# Machine-learning estimates for possibly hypothetical materials (not simulated directly)

With ML-BEEF-vdW, on RPBE's structures, we obtain for the (10-1) face of monoclinic K<sub>2</sub>B<sub>3</sub>C<sub>2</sub>N (#5) a H adsorption energy (BEEF-vdW) of -0.29 eV.

With ML-DFT-r2SCAN, we obtain for Na2MgSiSe4 (C2) a formation energy per atom of -1.10 eV atom⁻¹.

With ML-DFT-r2SCAN, we obtain for the W–Zr exchange defect in monoclinic Zr<sub>2</sub>WN<sub>4</sub> (#12) (charge: 0) a formation energy of a close antisite pair of 0.87 eV.

With an ML model of a dielectric-dependent hybrid + spin-orbit coupling, we obtain for the potassium niobate/LaSc<sub>0.5</sub>In<sub>0.5</sub>O<sub>3</sub> interface grown on Ba<sub>0.5</sub>Ca<sub>0.5</sub>ZrO<sub>3</sub>(001) (remark: this method failed a lab check) a conduction band offset (LaSc<sub>0.5</sub>In<sub>0.5</sub>O<sub>3</sub> relative to KNbO<sub>3</sub>) of 3.32 eV.

With ML-DFT-HSE06, we obtain for orthorhombic KTiF<sub>5</sub> (#71) a predicted bandgap energy of 6.30 eV.

Calculations on YSe on InP(001) with ML-r2SCAN with HSE06 band edges (remark: this method failed a lab check) yield a Φ<sub>Bn</sub> of 0.32 eV.

Calculations on PaBr4 (I41/amd) with ML-r2SCAN+rVV10 and HSE06 yield a high-frequency dielectric constant of 4.25.

With ML-r2SCAN+rVV10 with HSE06 band edges, we obtain for a rhodium(100) [Fm-3m]/gallium phosphide (110) [F-43m] Schottky contact (remark: this method failed a lab check) a Φ<sub>Bn</sub> of 1.21 eV.